Estimates from a network trained on simulations for known or invented materials:

Crystal  Space group  Theory  Result
Co2IrN (cobalt iridium nitride)  P-6m2  ML-PBEsol  shear modulus 141 GPa
Cs3Na3Ge2PtF18  P312  ML-r²SCAN  estimated band gap 3.6 eV
CuCoSe4  P2/m  ML-r²SCAN  plasma frequency 3.3 eV
MoP2S(11-1) surface  P-1  ML-r²SCAN+rVV10  work function 5.0 eV